Values estimated by a neural network for known or invented materials (not calculations)

Q: What does ML-r²SCAN+rVV10 with HSE06 band edges give for a CuTe(001) (Pmmn)/SrN2O6(100) (Pa-3) Schottky contact (remark: this method failed a lab check)?
A: The Schottky barrier Φn is 0.96 eV.

Task: estimate the ML-r²SCAN+rVV10 with HSE06 band edges result for a CrSb(10-10) (P63/mmc)/ZnF2(101) (P42/mnm) Schottky contact (remark: this method failed a lab check).
Answer: Schottky barrier Φn 1.54 eV

Task: estimate the ML-r²SCAN+rVV10 with HSE06 band edges result for a NdSe(100) (Fm-3m)/Cu2S(102) (P43212) Schottky contact (remark: this method failed a lab check; 4f levels left out).
Answer: Schottky barrier Φn 0.24 eV

Task: estimate the ML-r²SCAN+rVV10 with HSE06 band edges result for a V(100) (Im-3m)/CrN(100) (Fm-3m) Schottky contact (remark: this method failed a lab check).
Answer: Schottky barrier Φn 0.38 eV

Task: estimate the ML-r²SCAN+rVV10 with HSE06 band edges result for a ThN(111) (Fm-3m)/HfSe2(0001) (P-3m1) Schottky contact (remark: this method failed a lab check).
Answer: Schottky barrier Φn 0.14 eV

Task: estimate the ML-r²SCAN+rVV10 with HSE06 band edges result for a Zr2Se(010) (Pnnm)/Rb3AuO(110) (Pm-3m) Schottky contact (remark: this method failed a lab check).
Answer: Schottky barrier Φn 0.17 eV

Task: estimate the ML-r²SCAN+rVV10 with HSE06 band edges result for an YSi(010) (Cmcm)/CdSe(10-10) (P63mc) Schottky contact (remark: this method failed a lab check).
Answer: Schottky barrier Φn -0.15 eV

Task: estimate the ML-r²SCAN+rVV10 with HSE06 band edges result for an InTe(100) (Fm-3m)/Ba2Bi2O5(100) (P21/c) Schottky contact (remark: this method failed a lab check).
Answer: Schottky barrier Φn 0.67 eV